1L-SnSe2 in contact with magnesium(0001) was studied in ML-r2SCAN+rVV10 with HSE06 band edges (remark: this method failed a lab check), where its n-type barrier height equals 0.09 eV. Within ML-r²SCAN, cubic Ni9Al4Si12 (F-43m) is found to have a formation energy of -0.46 eV per atom.